Neural-network predictions for known or invented materials (not first-principles results)

We ran ML-r²SCAN+rVV10 on ordered Sn0.25Ge0.75PS3 (space group P2_1/m, No. 11) and found that its Debye temperature θD from the average phonon frequency is 469 K.
We ran ML-r²SCAN+rVV10 on strontium nitride chloride (space group Pbcm, No. 57) and found that its Debye temperature θD from the average phonon frequency is 355 K.
When Nb2InCo2SbO10 (space group P2_1/c, No. 14) is calculated with ML-r²SCAN, the Debye temperature θD from the average phonon frequency is 659 K.
When Mn3SO6 (space group R-3, No. 148) is calculated with ML-r²SCAN, the Debye temperature θD from the average phonon frequency is 778 K.
When GaS (space group C2/m) is calculated with ML-r²SCAN+rVV10, the Debye temperature θD from the average phonon frequency is 420 K.
We ran ML-r²SCAN+U+rVV10 on SrTa2Ti2VO12 (space group P-1) and found that its Debye temperature θD from the average phonon frequency is 723 K.
We ran ML-r²SCAN on La10Ta6P4Br10O35 (space group C2/c) and found that its Debye temperature θD from the average phonon frequency is 665 K.
When Ca2Cu5Si8O22F2 (space group C2/m, No. 12) is calculated with ML-r²SCAN, the Debye temperature θD from the average phonon frequency is 901 K.
When Bi3GaSe6 (space group R3m, No. 160) is calculated with ML-r²SCAN+rVV10, the Debye temperature θD from the average phonon frequency is 214 K.
We ran ML-r²SCAN on SrB2O2(OH)4 (space group C2/c, No. 15) and found that its Debye temperature θD from the average phonon frequency is 1751 K.
We ran ML-r²SCAN on Ca5SnSe6 (space group C2/m, No. 12) and found that its Debye temperature θD from the average phonon frequency is 269 K.
When Au4B3 (space group C2/c, No. 15) is calculated with ML-r²SCAN, the Debye temperature θD from the average phonon frequency is 570 K.
We ran ML-r²SCAN+U on Ag6CoCl12 (space group P-1, No. 2) and found that its Debye temperature θD from the average phonon frequency is 260 K.
We ran ML-r²SCAN on Sr3Al3NbSi2O14 (space group P321) and found that its Debye temperature θD from the average phonon frequency is 832 K.
When BaSr2Si3O9 (space group P-1) is calculated with ML-r²SCAN+U, the Debye temperature θD from the average phonon frequency is 825 K.
We ran ML-r²SCAN+U on Zn6OF11 (space group C2) and found that its Debye temperature θD from the average phonon frequency is 497 K.